Estimates, from a fitted model

For each compound: ML-estimated Debye temperature Θ_D [K]; ML-estimated compression modulus [gigapascals]; ML-estimated volume per atom [Å³]; ML-estimated formation energy [eV/atom]; ML-estimated thermal conductivity [W/mK]
I4/m Mn4Ni: 402 100 12.91 -0.10 15.4
Mg2C: 795 100 13.51 -0.06 20.3
SrGe12Os4: 316 140 17.58 -0.19 3.82
Hf0.1Ta0.9: 246 180 18.56 -0.04 32.3
Ca5Sr4Bi5: 195 36 34.5 -0.96 1.46
Sr2LaIrO6: 356 140 14.45 -2.56 1.85
La3Ni1.89Sn3.5Sb3.5: 239 75 25.2 -0.81 11.4
Fe2Sn4Au: 235 90 19.53 -0.07 7.3
Zr0.99Ti0.01Te2O8: 488 130 12.34 -1.80 5.5
Ba0.42Ni4Sb10.7Sn1.3: 253 80 23.0 -0.24 12.7
ZnCo3: 376 160 11.74 -0.07 52
Zn8Co5: 367 130 12.95 -0.13 25.7
Pmmm Ba0.9Fe2.1P: 310 71 18.85 -0.60 3.33
CsNi2S2: 198 34 21.5 -0.76 3.60
Ne0.9Au0.1: 92.6 2.9 18.54 -0.96 2.10
EuSnAs: 201 39 27.8 -0.95 7.1
Pm-3n BiW3: 241 210 17.48 0.41 13.8
Cu0.03Ta0.92Nb0.08S2: 251 58 19.32 -1.18 7.1
Hg2Os2Se7: 167 46 22.7 -0.25 1.51
CaMg(GeO3)2: 519 110 11.73 -2.60 5.4
PdNi2V: 414 190 12.32 -0.14 41.9
TbB2Pd2N: 352 190 12.38 -0.79 12.7
R-3 Fe2Sc4Te8: 215 44 27.0 -1.02 1.52
Ba0.97Sr0.03O: 287 74 21.2 -2.86 1.66
RbFe2N2: 333 64 16.02 -0.31 7.8
Ru0.21Ni0.79: 442 220 11.51 0.03 40.9
In0.5Fe0.5Sb: 235 61 23.4 -0.06 8.2
SmCrPO0.92F0.08: 317 100 16.18 -2.09 3.39
YbMg: 195 29 30.0 -0.14 32.1
Sr2CuTe0.79W0.21O6: 396 130 12.47 -2.23 2.48
ScB2Pd2C0.95N0.05: 384 190 11.73 -0.53 15.0
Li2VF7: 386 29 11.41 -2.96 2.00